ML estimates for real and hypothetical materials:

Compound	Symmetry	System	Method	Remark	Result
crystalline VWN2/a-HfO2	-	-	ML-DFT-r2SCAN	a learned potential made the glass; this method failed a lab check	WF_eff 3.9 eV
K-terminated potassium magnesium fluoride (001) (cubic perovskite structure)/gallium(010) interface	-	-	ML-r2SCAN+rVV10	this method failed a lab check	reversible work per unit area to separate the interface into two free surfaces 0.2 J/m²
Pa2VS6	C2/m	-	ML-r2SCAN+rVV10	-	effective mass of electrons 8 mₑ
C28H24N2O2S	C2	(20-1) surface	ML-r2SCAN+rVV10	-	surface energy γ 0.1 J/m²
Ra6TeAsO16	Cc	-	ML-r2SCAN+U	-	shear modulus 28 GPa
Mg8Be8PbSn15P32(121)	I-4	-	ML-DFT-r2SCAN	-	E_vac − E_VBM 5.4 eV
SrLa2Si3O10	P-1	point defect V_{O}, in the growth that favours it most	ML-r2SCAN with HSE06 band edges	further charges may be stable	formation energy with the Fermi level at midgap 0.8 eV
Zr3Sn3Ge2O8	R3m	-	ML-GW (G0W0@HSE06)	-	predicted band-gap energy 1.1 eV
MgNiO2	Pmc21	(010) surface, from the bulk band edges	ML-DFT-r2SCAN	-	E_vac − E_VBM 5.2 eV
crystalline Nb3HfC4/a-ZrO2, interfacial oxygen 7 nm⁻²	-	-	ML-DFT-r2SCAN	a learned potential made the glass; this method failed a lab check	WF_eff 3.9 eV
C26H22N6	P-1	temperature: 300	ML-DFT-r2SCAN	-	direction-averaged phonon thermal conductivity of the isotopically pure crystal at 300 K from the Boltzmann transport equation with r2SCAN 1.7 W/m-K
Ba7NiFe8As16O44	Pm	-	ML-DFT-HSE06	-	predicted band-gap energy 3.0 eV
Zn4Fe3Cu9N8	P-62m	-	ML-DFT-r2SCAN	-	ΔH_f 0.1 eV/atom
hexagonal molybdenum disulfide (0001) deposited on cubic vanadium nitride (100)	-	-	ML-r2SCAN+rVV10	this method failed a lab check	work per unit area to separate the interface into two free surfaces 0.7 J/m²
FeBHOs(112)	I4mm	-	an ML model of the study of adsorption in HSE06 (starting from r2SCAN+rVV10's structures)	-	hydrogen adsorption energy calculated with the HSE06 hybrid functional -0.7 eV
Zr2GePTe2	P-4m2	-	ML-DFT-r2SCAN	-	shear modulus 28 GPa